Estimates, from a fitted model

ML-estimated volume per atom [Å³]:
Rb2OsF6: 16.5
Ba2B5BrO9: 13.4
K<sub>3</sub>GaAs<sub>2</sub>: 32
K3AsS4 (Pnma): 28
MoGe<sub>2</sub>NCl<sub>12</sub>: 28
Tl<sub>0.2</sub>K<sub>1.8</sub>VAgS<sub>4</sub>: 26
Li<sub>17</sub>As<sub>4</sub>: 15.5
Yb<sub>21</sub>Zn<sub>4</sub>Bi<sub>18</sub>: 31
Ag<sub>3</sub>H<sub>4</sub>C<sub>8</sub>SN<sub>8</sub>: 13.5
GeTe<sub>5</sub>: 32
KDyLa2C2SO9: 14.6
BiCuNa2: 26
CaAl<sub>2</sub>P<sub>2</sub>: 21
TcF3: 13.8
TaCu<sub>2</sub>Se<sub>4</sub>Cl<sub>5</sub>: 24
YNi<sub>0.9</sub>Fe<sub>0.1</sub>Pd (P-62m, no. 189): 17.3